Throughout this document, values are a machine-learned model's estimates of what the named functional would produce, not calculations or measurements. Some random noise has been added.

The table lists the estimated DFT (r2SCAN) energy of segregation (dopant at the optimal interface site minus dopant in the semiconductor) for an interface between PtAl2 (relaxed from COD 9009032) and Ge (001) containing substitutional aluminum (remark: an idealized interface) as -0.4 eV.
Note on the chlorine interstitial at the plane of contact between CaO and Si (001) (remark: an idealized interface; a learned potential made the glass): dopant segregation energy with estimated DFT (r2SCAN) is about -6.23 eV.
The short answer is that the estimated DFT (r2SCAN) solute segregation energy (energy with the dopant at its preferred interface site less that with it in the semiconductor) for an interstitial scandium atom located at the Si (001)/Sn boundary (remark: an idealized interface) is -1.9 eV.
According to estimated DFT (r2SCAN), the interfacial segregation energy (energy at the preferred interface site, taking the semiconductor interior as zero) for interstitial molybdenum at the interface of Zr2Si (relaxed from COD 2310931) on Si (111) (remark: an idealized interface) equals -2.31 eV.
We consider a single cobalt interstitial sitting between the HfB2 film and the Si (001) surface (remark: an idealized interface), for which the estimated DFT (r2SCAN) segregation energy is -2.62 eV.
For the minimum segregation energy (interface minus semiconductor interior, at the most favourable site) for a single hafnium interstitial at the plane of contact between La2O3 and Si (001) (remark: an idealized interface; a learned potential made the glass), the estimated DFT (r2SCAN) value is -1.75 eV.
At the estimated DFT (r2SCAN) level, the segregation energy (minimum dopant energy over interface sites minus its energy within the semiconductor) for an extra chromium atom between lattice sites at the Si (110) face beneath a layer of Sb (remark: an idealized interface) is -0.32 eV.
According to estimated DFT (r2SCAN), the segregation energy per dopant atom for an interstitial molybdenum atom where HfGe meets Si (110) (remark: an idealized interface) equals about -2.6 eV.
Next is Na on Si (001) with an interstitial fluorine atom at the interface (remark: an idealized interface), where estimated DFT (r2SCAN) puts the interfacial dopant segregation energy at about -3.81 eV.
